Q: What does ML-r2SCAN+rVV10 give for a-MgGeO$_x$ (Mg:Ge = 69:31) (remark: a learned potential made the glass)?
A: The Young's modulus is 111 GPa.

Task: estimate the ML-r2SCAN+rVV10 result for amorphous Y38Ge35Se27 (remark: a learned potential made the glass).
Answer: energy of formation -1.09 eV atom⁻¹

Q: What does ML-r2SCAN+rVV10 with HSE06 band edges give for monolayer PtTe2 on Ru(10-10) (remark: this method failed a lab check)?
A: The electron injection barrier is 1.10 eV.

Q: What does ML-r2SCAN+rVV10 with HSE06 band edges give for LiTa$_3$O$_8$(010) [C2/c] covered by ScAlN$_2$(010) [Pmc2$_1$] [wurtzite (10-10)]?
A: The band offset VBM(film) − VBM(substrate) is 2.36 eV.

Q: What does ML-DFT-HSE06 give for LaBi2O4Br in P4/mmm?
A: The high-frequency dielectric constant is 5.18.

Task: estimate the ML-r2SCAN+rVV10 result for the (107) surface of La2CoN in Immm.
Answer: vacuum work function 2.69 eV

Task: estimate the ML-r2SCAN+rVV10 with HSE06 band edges result for ZrSi(111) [Cmcm]/Zn$_2$SnO$_4$(010) [Imma] [spinel (110)] (remark: this method failed a lab check).
Answer: electron injection barrier 0.03 eV

Task: estimate the ML-DFT-r2SCAN result for the (0001) facet of Y$_6$H$_2$C in #162.
Answer: vacuum work function 3.46 eV

Task: estimate the ML-r2SCAN+D3 result for a-Ge–As–Se (35 at.% Ge, 11 at.% As and 54 at.% Se) (remark: a learned potential made the glass).
Answer: ΔE$_f$ -0.12 eV atom⁻¹

Task: estimate the ML-DFT-HSE06 result for FeZr$_{11}$Sn$_4$O$_{32}$ in #1.
Answer: high-frequency dielectric constant 4.77

Q: What does ML-r2SCAN+rVV10 give for C8H4N16O2 in P21/c?
A: The effective mass of electrons is 7.6 m0.

Q: What does ML-DFT-r2SCAN give for CoNi$_3$Ga$_4$ in #12?
A: The predicted VBM–CBM gap is 0.00 eV.

Task: estimate the ML-DFT-HSE06 result for Lu$_2$BeO$_4$ in #62.
Answer: high-frequency dielectric constant 3.44

Task: estimate the ML-DFT-HSE06 result for Y6TeO12 in R-3.
Answer: high-frequency dielectric constant 3.69

Q: What does ML-r2SCAN+rVV10 with HSE06 band edges give for P4/nmm TaMoN(001) on Fd-3m MgAl2O4(100), fit 2 (remark: this method failed a lab check)?
A: The electron injection barrier is 2.66 eV.

Task: estimate the ML-r2SCAN+rVV10 with HSE06 band edges result for Pnma CaH2(001) on Fd-3m Ge(110), fit 2.
Answer: band offset VBM(film) − VBM(substrate) -2.53 eV

Task: estimate the ML-r2SCAN+rVV10 result for BaGa2UCl8 in Pmmm.
Answer: predicted VBM–CBM gap 0.82 eV

Task: estimate the ML-DFT-r2SCAN result for Ni12SiB3 in Pm.
Answer: bulk modulus 239 GPa

Q: What does ML-r2SCAN+rVV10 give for a-W-O-N (N/(N+O) = 0.55) (remark: a learned potential made the glass)?
A: The Young's modulus is 113 GPa.

Task: estimate the ML-HSE06 with spin–orbit coupling result for Al0.5Ga0.5As0.625Sb0.375/Al0.125Ga0.875As0.8125Sb0.1875 on InP(001) (remark: this method failed a lab check).
Answer: band offset VBM(first layer) − VBM(second layer) -0.10 eV

Q: What does ML-DFT-r2SCAN give for amorphous SiO2/HfO2 with an oxide layer of 75% Yb and 25% Mo (remark: a learned potential made the glass; this method failed a lab check; the HfO2 is largely crystalline)?
A: The shift in threshold voltage is -0.145 V.

Task: estimate the ML-DFT-r2SCAN result for Pd$_2$Ge on a F-terminated diamond(111) substrate.
Answer: interface energy -4.52 J/m²

Task: estimate the ML-r2SCAN+rVV10 result for a film of BaSiN$_2$(010) [Cmce] on ZnF$_2$(100) [P4$_2$/mnm] (remark: this method failed a lab check).
Answer: work of separation per unit area 0.57 J/m²

Task: estimate the ML-r2SCAN with HSE06 band edges result for Au$_2$Ga on an α-Ga$_2$O$_3$(0001) substrate (remark: this method failed a lab check).
Answer: electron injection barrier 1.11 eV

Q: What does ML-HSE06 with spin–orbit coupling give for AlAs0.625Sb0.375/In0.6875Ga0.3125As on GaAs(001) (remark: this method failed a lab check)?
A: The band offset VBM(first layer) − VBM(second layer) is -0.10 eV.

Task: estimate the ML-DFT-r2SCAN result for Ag15 Al7 B8 H1 O32 Sm1 in P1.
Answer: bulk modulus 128 GPa

Q: What does ML-DFT-r2SCAN give for PuTi2O6 in C2/m?
A: The isotopically pure average lattice thermal conductivity at room temperature (r2SCAN, BTE) is 5.6 W m-1 K-1.

Task: estimate the ML-DFT-r2SCAN result for Cs9H4Se2N21O9 in Pmm2.
Answer: predicted VBM–CBM gap 3.38 eV

Task: estimate the ML-DFT-r2SCAN result for Al2SiN3 in Pnnm (temperature: 300).
Answer: isotopically pure average lattice thermal conductivity at room temperature (r2SCAN, BTE) 87 W m-1 K-1

Task: estimate the ML-DFT-r2SCAN result for potassium metagallate (KGaO$_2$) in #166 (remark: without LO-TO splitting).
Answer: highest phonon wavenumber at q = 0 (without LO–TO splitting) 588 cm-1

Task: estimate the ML-HSE06 with spin–orbit coupling result for Al$_{0.5625}$Ga$_{0.4375}$As$_{0.625}$Sb$_{0.375}$/GaSb$_{0.125}$As$_{0.875}$, (001) orientation, at the in-plane lattice constant of GaAs (remark: this method failed a lab check).
Answer: band offset VBM(first layer) − VBM(second layer) 0.08 eV

Task: estimate the ML-DFT-HSE06 result for bismuth orthoborate (BiBO$_3$) in #14.
Answer: high-frequency dielectric constant 4.04